Source of all values: a machine-learned model estimating the named method's output, not calculations or measurements. Some random noise has been added.

The table lists the ML-HSE06 complex binding energy (sum of the two neutral formation energies minus that of the neutral pair) for the first-neighbour pair formed by an interstitial Au atom and Li at a site normally held by Ge in germanium as 3.3 eV.
For the Ge2PV complex in Si, the full dissociation energy (cost of separating the cluster into a vacancy and individual dopants, all neutral) expected from ML-HSE06 is 2.76 eV.
The ML-HSE06 number for the complex binding energy (sum of the two neutral formation energies minus that of the neutral pair) of a complex of the In-on-Si substitution and the O_i defect at nearest-neighbour separation in SiGe is 0.48 eV.
Modelling the first-neighbour pair formed by interstitial Cu and the Mn_Ge substitutional defect in SiGe, ordered as zinc blende (the real alloy is random) with ML-HSE06, one finds that the neutral-state binding energy is 1.9 eV.
At the ML-HSE06 level, the neutral binding energy (referenced to the two isolated neutral defects, positive if pairing is favoured) for Ag at an interstitial site and Ba at a site normally held by Si on neighbouring sites in Si is about 2.4 eV.
For reference, the ML-HSE06 interstitial trapping energy for the defect in Ge (Fd-3m) made by adding an extra Cu atom between lattice sites to a cluster of three In substituted next to a vacancy (remark: all defects neutral) is 1.58 eV.
The ML-HSE06 result for the binding energy (neutral pair relative to its separate neutral parts, positive if bound) of an extra Ti atom between lattice sites directly beside a single O interstitial in germanium is about 0.94 eV.
Turning to a pair of adjacent defects in SiGe (F-43m) comprising one Sc atom in place of a host Si atom and Zn occupying one Si site (remark: all defects neutral), the ML-HSE06 defect-defect binding energy amounts to about 0.6 eV.
The short answer is that the ML-HSE06 attachment energy (one extra neutral interstitial joining a neutral cluster, positive if bound) for the vacancy-centred N3V cluster in Si after capturing one Ti atom in an interstitial position is 1.2 eV.
Result for silicon containing the Mg_Si substitutional defect and substitutional Ni as nearest neighbours, ML-HSE06 level, pair binding energy (neutral charge states, negative if unbound): about 1.05 eV.
The ML-HSE06 functional places the pair dissociation energy (energy needed to split the neutral pair into isolated neutral defects) for Sr on a host lattice site in the first coordination shell of a single Y atom replacing Si in silicon at about 2.6 eV.
Turning to one vanadium atom in place of a host Ge atom and one Zr atom in an interstitial position side by side in Ge, the ML-HSE06 neutral binding energy (referenced to the two isolated neutral defects, positive if pairing is favoured) amounts to 1.8 eV.
The predicted complex binding energy (sum of the two neutral formation energies minus that of the neutral pair) for the 1NN complex of the Cu_i defect with Br at a site normally held by Si in SiGe, ordered as zinc blende (the real alloy is random), using ML-HSE06, is 1.67 eV.
